NiHfSnS3 (nickel hafnium tin sulfide) (No. 63); ML-r2SCAN+rVV10; hole mass 0.58 m_e
MgO (magnesium oxide) (No. 129), lithium substitutional on magnesium (Li_Mg), growth conditions giving the lowest defect formation energy; ML-r2SCAN+rVV10 with HSE06 band edges (remark: further charges may be stable); formation energy with Fermi level in mid gap -0.69 eV
amorphous Cu58Ba42 oxynitride with 31% N; ML-r2SCAN+rVV10 (remark: a learned potential made the glass); Young's modulus 45.1 GPa
Y11AuGa20O48 (yttrium gold gallium oxide) (No. 5); ML-HSE; predicted band gap 2.54 eV
Fe4Co3Pt (Im-3m); ML-r²SCAN; bulk modulus 204 GPa
C9H10ClNO2 (No. 2); ML-r2SCAN+rVV10; formation energy -0.24 eV/atom
Mg2Ag10Bi3Cl55 (magnesium silver bismuth chloride) (No. 72); ML-HSE; predicted band gap 1.44 eV
Ga2Sn2O7 (gallium tin oxide) (No. 56), 300 K; ML-r²SCAN; isotopically pure lattice thermal conductivity 4.5 W/(m K)
ScIn3F6 (scandium indium fluoride) (No. 87); ML-r²SCAN; electronic permittivity 3.99
LiI(110) [Fm-3m]/RuIn3(101) [P42/mnm]; ML-r2SCAN+rVV10 with HSE06 band edges; valence offset (film less substrate) -2.30 eV
HfZrC (hafnium zirconium carbide) (No. 225); ML-r²SCAN; phonon-limited resistivity at 300 K 22.3 μΩ cm
SrCaTbCu2Ge5 (No. 8); ML-r²SCAN; bulk modulus 72 GPa
In8Ir intermetallic (No. 139), (211) facet; ML-r²SCAN; surface energy 0.46 J/m2
ZrIr2 on top of AlGaAs2(001); ML-r2SCAN with HSE06 band edges (remark: this method failed a lab check); electron barrier 0.72 eV
Mn (I-43m), dilute Si solute; ML-r²SCAN; heat of solution from its element -0.95 eV
Nb(110) on La2SiO5(100) (X1 oxyorthosilicate structure); ML-r2SCAN+rVV10 with HSE06 band edges; electron barrier 1.80 eV
BiAlCo3O8 (R-3m); ML-r2SCAN+U; formation energy -1.51 eV/atom
GeH2TeO6 (No. 1); ML-r2SCAN+D4; shear modulus 38.5 GPa
FeNi(101) [P4/mmm]/ZnS(111)B [F-43m] stack, coincidence cell 2; ML-r2SCAN+rVV10 with HSE06 band edges (remark: this method failed a lab check); electron barrier 1.59 eV
LaOs2Fe9 (R-3m); ML-r²SCAN; plasma frequency 2.67 eV
Ni2Ti3N3 (nickel titanium nitride) (No. 139); ML-GGA-PBEsol; formation energy -1.36 eV/atom
Be2Si3O8 (C2/m), (100) surface; ML-r²SCAN; ionization energy 7.06 eV
BeAl2PtN4 (beryllium aluminum platinum nitride) (No. 31), temperature: 300; ML-r²SCAN; mean lattice thermal conductivity with one isotope of each element at 300 K by the Boltzmann equation in r2SCAN 37 W/(m K)
ordered HfGa0.5Al0.5 (No. 38); ML-r²SCAN; shear modulus 80 GPa